Q: What does ML-G0W0 with spin-orbit coupling give for trigonal Rb₃Gd(PO₄)₂ (P3̄m1)?
A: The predicted band gap is 8.09 eV.

Q: What does ML-r2SCAN+U give for Ba2GaWO6 (R-3m)?
A: The mean linear thermal expansion at 300 K is 10.9 ppm/K.

Task: estimate the ML-r²SCAN result for Ti21Ga2Ni24B27W3 (Cmcm).
Answer: predicted band gap 0.00 eV

Q: What does ML-HSE06 give for monoclinic Sr₂GaSnN₃ (P2₁/m)?
A: The predicted band gap is 1.81 eV.